| compound | symmetry | theory | E$_{f}$ [eV/atom] |
|---|---|---|---|
| Cu$_{48}$GaSn$_{15}$ | Fmm2, #42 | ML-r2SCAN | 0.02 |
| Sr2CoAlTe6 | Fm-3m | ML-r2SCAN | -0.76 |
| USr2NaF8 | I4/mmm | ML-r2SCAN+U | -3.92 |
| C12Cl10Co2O11S2 | C2/c | ML-r2SCAN+rVV10 | -0.60 |